# Learned estimates of DFT results for materials that may not exist

[ML-r²SCAN+rVV10 with HSE06 band edges] cubic V₃Sb(110) contact to orthorhombic Te₂SO₇(010), coincidence cell 2 (remark: this method failed a lab check): φ_Bn = 2.1 eV
[ML-r²SCAN+rVV10 with HSE06 band edges] monoclinic NbAs₂(001) contact to rhombohedral NaTmS₂(0001) (remark: this method failed a lab check; 4f levels left out): φ_Bn = 0.9 eV
[ML-r²SCAN+rVV10 with HSE06 band edges] α-Al(111) contact to cubic CdTe(100) (remark: this method failed a lab check): φ_Bn = 0.5 eV
[ML-r²SCAN+rVV10 with HSE06 band edges] P6/mmm YB2(11-20) on P63mc BeO(10-10) (remark: this method failed a lab check): φ_Bn = 4.5 eV
[ML-r²SCAN+rVV10 with HSE06 band edges] hexagonal Pt₂B(0001) contact to trigonal SrZn₂As₂(101̄1) (remark: this method failed a lab check): φ_Bn = 0.6 eV
[ML-r²SCAN+rVV10 with HSE06 band edges] tetragonal Mn₂Au(001) contact to cubic Cu₃TaSe₄(110) (remark: this method failed a lab check): φ_Bn = 0.9 eV
[ML-r²SCAN+rVV10 with HSE06 band edges] monoclinic Co₂Al₉(001) contact to orthorhombic Ba₂In₂O₅(100) (remark: this method failed a lab check): φ_Bn = 0.0 eV
[ML-r²SCAN+rVV10 with HSE06 band edges] α-W(100) contact to C-type Dy₂O₃(110) (remark: this method failed a lab check; 4f levels left out): φ_Bn = 1.2 eV
[ML-r²SCAN+rVV10 with HSE06 band edges] hexagonal V₂AlC(0001) contact to 4H SiC(101̄0) (remark: this method failed a lab check): φ_Bn = 1.6 eV
[ML-r²SCAN+rVV10 with HSE06 band edges] tetragonal FePt(001) contact to cubic HfO₂(111) (remark: this method failed a lab check): φ_Bn = 1.6 eV
[ML-r²SCAN+rVV10 with HSE06 band edges] D8m W₅Si₃(101) contact to hexagonal K₃Sb(0001) (remark: this method failed a lab check): φ_Bn = -0.3 eV
[ML-r²SCAN+rVV10 with HSE06 band edges] cubic Ir(100) contact to hexagonal BaAgP(0001) (remark: this method failed a lab check): φ_Bn = 0.9 eV
[ML-r²SCAN+rVV10 with HSE06 band edges] NaCl-type ErAs(100) contact to orthorhombic BaSiN₂(010) (remark: this method failed a lab check; 4f levels left out): φ_Bn = 3.8 eV
[ML-r²SCAN+rVV10 with HSE06 band edges] P63/mmc NiSb(10-10) on P63/mmc WSe2(0001) (remark: this method failed a lab check): φ_Bn = 0.9 eV
[ML-r²SCAN+rVV10 with HSE06 band edges] cubic Ir(110) contact to hexagonal WS₂(0001), coincidence cell 2 (remark: this method failed a lab check): φ_Bn = 0.7 eV
[ML-r²SCAN+rVV10 with HSE06 band edges] cubic ScAl₃(100) contact to tetragonal Ag₂BaGeS₄(001) (remark: this method failed a lab check): φ_Bn = 0.6 eV